Surrogate-model predictions

Within surrogate r²SCAN+rVV10, Pm-3m NdCd(100) on R-3m RbTbS2(10-14) (remark: this method failed a lab check: work of separation) is found to have a work of separation per unit area of 1.39 J/m².
KSnAs (10$\bar{1}$0) [P6$_3$mc] on top of Ba$_2$ZnN$_2$ (001) [I4/mmm] was studied in surrogate r²SCAN+rVV10, where its work of separation per unit area equals 1 J/m².
Within surrogate r²SCAN+rVV10, Ag (100) [Fm$\bar{3}$m] on top of SnO$_2$ (101) [P4$_2$/mnm] (remark: this method failed a lab check: work of separation) is found to have a work of separation per unit area of 1.31 J/m².
Within surrogate r²SCAN+rVV10, MgAg (110) [Pm$\bar{3}$m] on top of NdZn (110) [Pm$\bar{3}$m] is found to have a work of separation per unit area of 1.82 J/m².
Cu (100) [Fm$\bar{3}$m] on top of PtGe$_2$ (010) [Pnnm] was studied in surrogate r²SCAN+rVV10, where its work of separation per unit area equals 2.67 J/m².
Within surrogate r²SCAN+rVV10, YGe (010) [Cmcm] on top of ZnGa$_2$O$_4$ (110) [Fd$\bar{3}$m] (remark: this method failed a lab check: work of separation) is found to have a work of separation per unit area of 1.86 J/m².
FeNi$_3$ (111) [Pm$\bar{3}$m] on top of SmRh (111) [Pm$\bar{3}$m] was studied in surrogate r²SCAN+rVV10, where its work of separation per unit area equals 3.4 J/m².
F-43m GaP(111)B on Fm-3m Li2Te(111) was studied in surrogate r²SCAN+rVV10, where its work of separation per unit area equals 0.68 J/m².
Within surrogate r²SCAN+rVV10, Ba$_3$SnO (110) [Pm$\bar{3}$m] on top of Ho$_2$O$_3$ (110) [Ia$\bar{3}$] (remark: this method failed a lab check: work of separation) is found to have a work of separation per unit area of 1.18 J/m².
Within surrogate r²SCAN+rVV10, a Ru (0001) coating on SnO (001) (litharge type) (remark: this method failed a lab check: a work of adhesion's change between two substrates) is found to have an interface separation energy of 1.85 J/m².
CaZnF$_4$ (001) [I4$_1$/a] on top of RuGe (100) [P2$_1$3] was studied in surrogate r²SCAN+rVV10, where its work of separation per unit area equals 0.59 J/m².
Within surrogate r²SCAN+rVV10, ZrTe$_2$ (0001) [P$\bar{3}$m1] on top of NbSe$_3$ (10$\bar{1}$) [P2$_1$/m] is found to have a work of separation per unit area of 0.26 J/m².